Estimates from a network trained on simulations for known or invented materials:

When Nb substituting for Mo in MoTmO$_4$F (No. 12) is calculated with ML-r²SCAN with HSE06 band edges (remark: further charges may be stable; 4f levels left out), the (0/1-) defect level above the top of the valence band is 1.6 eV.
When SrBa$_3$As$_2$N (No. 71) is calculated with ML-r²SCAN+rVV10, the intraband plasma frequency is 1.8 eV.
When In0.3125Al0.6875Sb/In0.4375Al0.5625As on InP(001) is calculated with ML-HSE06 + spin-orbit coupling (remark: this method failed a lab check), the valence band lineup (In$_{0.3125}$Al$_{0.6875}$Sb measured from In$_{0.4375}$Al$_{0.5625}$As) is 1.0 eV.
When the V$_2$ZnO$_6$ (010) surface (No. 2) is calculated with ML-r²SCAN+U, the surface formation energy is 0.5 J m-2.